{"formula": "O4 Rb3 Sb1", "sg": "P2/c", "xc": "ML-r2SCANh", "high-frequency dielectric constant": 2.91}
{"formula": "F2 Ir1 O6 Sb1", "sg": "Cmcm", "xc": "ML-r2SCAN+rVV10", "ΔHf [eV/atom]": -1.14}
{"formula": "cadmium fluoride (CdF2)", "sg": "Fm-3m", "xc": "ML-r2SCAN meta-GGA", "static dielectric constant": 8.6}
{"formula": "strontium cadmium gallium oxide (SrCdGa4O8)", "sg": "I-42m", "xc": "ML-HSE06 hybrid DFT", "predicted Eg [eV]": 3.89}
{"formula": "lithium calcium aluminum sulfide (LiCa2AlS4)", "sg": "I-4", "case": "(102) face", "xc": "ML-r2SCAN meta-GGA", "surface energy [J m⁻²]": 0.60}
{"formula": "C5H5N3O", "sg": "P21/c", "xc": "ML-r2SCAN+rVV10", "remark": "without LO-TO splitting", "top zone-centre optical mode [cm⁻¹]": 3362}
{"formula": "WSSe monolayer (S side down) contacted by Zn(10-10)", "xc": "ML-r2SCAN+rVV10", "rigid work of separation [J m⁻²]": 0.42}
{"formula": "cobalt tantalum oxide (CoTa2O6)", "sg": "C2/c", "xc": "ML-r2SCANh", "ΔHf [eV/atom]": -2.77}